| Crystal | Functional | Remark | Formation energy [eV/atom] |
|---|---|---|---|
| amorphous Y-Si-Ta-O-N (cation ratio Y:Si:Ta = 41:39:20, N/(N+O) = 0.23) | ML-r2SCAN meta-GGA | a learned potential made the glass | -2.82 |
| amorphous silicon tantalum strontium oxide (Ta/(Si+Ta+Sr) = 0.05, Sr/(Si+Ta+Sr) = 0.04) | ML-r2SCAN meta-GGA | a learned potential made the glass | -2.94 |
| amorphous S33As29Se38 | ML-r2SCAN+D3 | a learned potential made the glass | -0.01 |
| amorphous Ge–Se–S (17 at.% Ge, 15 at.% Se and 68 at.% S) | ML-r2SCAN+D3 | a learned potential made the glass | -0.08 |
| amorphous Ge64Ti36 oxynitride with 38% N | ML-r2SCAN meta-GGA | a learned potential made the glass | -1.74 |
| amorphous Si-Ta-Al-O-N (cation ratio Si:Ta:Al = 61:24:15, N/(N+O) = 0.4) | ML-r2SCAN meta-GGA | a learned potential made the glass | -2.10 |
| amorphous Si–As–Sb–Se (5 at.% Si, 6 at.% As, 5 at.% Sb and 84 at.% Se) | ML-r2SCAN+D3 | a learned potential made the glass | -0.02 |
| amorphous As37Si3Se33Te27 | ML-r2SCAN+D3 | a learned potential made the glass | 0.02 |
| amorphous Pd–Sb–Se (55 at.% Pd, 13 at.% Sb and 32 at.% Se) | ML-r2SCAN+D3 | a learned potential made the glass | -1.05 |
| amorphous Sb74Al22Ti4 oxynitride with 40% N | ML-r2SCAN meta-GGA | a learned potential made the glass | -1.35 |
| amorphous MgSiAlOx (Mg:Si:Al = 42:41:17) | ML-r2SCAN meta-GGA | a learned potential made the glass | -2.96 |
| amorphous Sb–Te–S (12 at.% Sb, 44 at.% Te and 44 at.% S) | ML-r2SCAN+D3 | a learned potential made the glass | 0.01 |